Estimated by a model fitted to DFT

| formula | symmetry | case | functional | migration barrier [eV] |
|---|---|---|---|---|
| Al2O3 | C2/m | P migration by the vacancy mechanism, θ-phase, on O's site, paired with a vacancy of O, charge 0 | surrogate HSE06 | 3.53 |
| WC-type TaN | - | diffusion of the Cd(Ta)-v(Ta) complex | estimated r²SCAN | 3.23 |
| WSe2 | P63/mmc | Ge migration by the interstitial mechanism, bulk 2H, charge 0 | ML-predicted HSE06 | 1 |
| wurtzite BeO | - | interstitial Zr (Zr(i)) diffusion, charge state +4 | ML-estimated r²SCAN | 2.79 |
| ordered zinc-blende In0.5Ga0.5As | - | interstitial Li (Li(i)) diffusion, charge state +1 | ML-r²SCAN | 0.47 |
| Si | - | interstitial N (N(i)) diffusion, charge state 0 | surrogate r²SCAN | 0.86 |
| zircon-type ZrSiO4 | - | interstitial In (In(i)) diffusion, charge state +1 | surrogate r²SCAN | 0.17 |
| 4H-SiC | - | diffusion of the O(C)-v(C) complex, charge state -2 | estimated HSE06 | 3.87 |